Surrogate-model predictions

[surrogate r2SCAN+rVV10] Pm-3m VIr3(111) on C2/m Nb6C5(021): work of separation = 4 J/m²
[surrogate r2SCAN+rVV10] P2₁/c Bi₂O₃(010) deposited on P3̄m1 HfSe₂(0001): work of separation = 0.2 J/m²